Compound & Symmetry & Case & Functional & Result \\
\hline
In2GaClO3F2 & P-42m & - & ML-r2SCAN meta-GGA & largest phonon DOS gap 27 cm⁻¹ \\
Ca2SeSi8O20 & I422 & - & ML-r2SCAN meta-GGA & stiffness matrix element C11 184 GPa \\
Sb6GeAs3S2 & P3m1 & - & ML-r2SCAN+rVV10 & visible light transmittance of a 10 nm film 11.7 % \\
barium chromium hafnium oxide BaCrHfO4 & P21/m & - & ML-r2SCAN+U & band gap pressure coefficient -27 meV/GPa \\
K6SbAsO8 & R3m & - & ML-r2SCAN+rVV10 and r2SCAN & Frohlich constant for electrons 3.49 \\
Sb2TeS6 & Pnnm & calculated at 300 K & ML-r2SCAN meta-GGA & median mean free path Λ of thermal energy carriers 18.2 nm \\
thulium copper sulfide TmCuS2 & Pnma & calculated at 300 K & ML-r2SCAN meta-GGA & lattice thermal conductivity 2.15 W/m·K \\
MoCrIr2 intermetallic & I4/mmm & - & ML-r2SCAN meta-GGA & ν 0.250 \\
YSbPt13 & I4/mmm & - & ML-r2SCAN meta-GGA & smallest principal Drude plasma energy ħω_p 3.41 eV \\
yttrium molybdenum oxide YMoO4 & C2/c & - & ML-r2SCAN+U shifted to the HSE06 gap & energy at which direct absorption first reaches 10 per micrometre 3.84 eV \\
strontium scandium silicide Sr2ScSi6 & P6/mmm & - & ML-r2SCAN meta-GGA & interband contribution to ε_2 at 1 eV 42.7 \\
La28Ga7Fe11Co5Rh14 & Cc & - & ML-r2SCAN meta-GGA & bulk modulus of elasticity 63 GPa \\